# Approximate values from a learned model for materials that may not exist

Within ML-r2SCAN with HSE06's shift, amorphous (Ta$_2$O$_5$)$_{0.704}$(B$_2$O$_3$)$_{0.148}$(GeO$_2$)$_{0.148}$ (remark: a learned potential made the glass; this method failed a lab check) is found to have a n(633 nm) of 2.00.

amorphous (WO$_3$)$_{0.76}$(ZnO)$_{0.24}$ was studied in ML-r2SCAN with HSE06's shift (remark: a learned potential made the glass; this method failed a lab check), where its n(633 nm) equals 1.89.